Estimates for ideal, clean interfaces

## Na(110) (Im-3m) grown on SrN6(001) (Fddd)
surrogate r2SCAN+rVV10 results
remark: this method failed a lab check: work of separation
W_sep: 0.4 J/m²

## YSi2(103) (I41/amd) grown on Ir2P(110) (Fm-3m)
surrogate r2SCAN+rVV10 results
W_sep: 3.1 J/m²

## Ca(111) on ZrSi(210) (FeB structure)
surrogate r2SCAN+rVV10 results
remark: this method has passed no lab check, and failed one on pairs that react
W_sep: 1.8 J/m²

## P63/mmc Ru(10-10) on P-3m1 PdTe2(0001)
surrogate r2SCAN+rVV10 results
W_sep: 2.6 J/m²

## Nb4AlC3(0001) (P63/mmc) grown on IrSi(011) (Pnma)
surrogate r2SCAN+rVV10 results
W_sep: 4.2 J/m²

## Fm-3m LiF(100) on Pnma SrZrO3(010)
surrogate r2SCAN+rVV10 results
W_sep: 1.2 J/m²

## Co2FeAl(100) (Fm-3m) grown on Hf3Te2(001) (I4/mmm)
surrogate r2SCAN+rVV10 results
W_sep: 1.3 J/m²

## Hf5Al3N(10-11) (P63/mcm) grown on NbPd3(101) (I4/mmm)
surrogate r2SCAN+rVV10 results
W_sep: 4.7 J/m²